Estimates, from a fitted model

Table. ML-estimated band gap [electronvolts].
Er2CSeO4 3.20
Rb2FeC2 2.08
InP0.2Sb0.8 0.24
K3AlTe3 2.76
KDyTe2 2.28
TeS3 1.99
CsSeHfN 2.25
Be2Tl3Hg3Te5S3 0.98